Values estimated by a neural network for materials that may not exist (not calculations):

Calculations on melt-quenched amorphous GeTeS (atomic ratio Ge:Te:S = 13:64:23) with ML-r²SCAN+rVV10 (remark: a learned potential made the glass) yield an E_form of 0.0 eV per atom.

With ML-DFT-r2SCAN, we obtain for Zr2VCd (P4mm) a room-temperature resistivity of 62 μΩ cm.

Calculations on the Si0.6875Ge0.3125/Si0.5Ge0.5 interface grown on Ge(001) with ML-HSE06+SOC (remark: this method failed a lab check) yield an E_v(first layer) - E_v(second layer) of -0.1 eV.

With ML-r²SCAN+U, with HSE06's ε∞, we obtain for ordered La2Lu2Cu2Zr0.5Ti0.5O10 (P-1) a static dielectric constant of 25.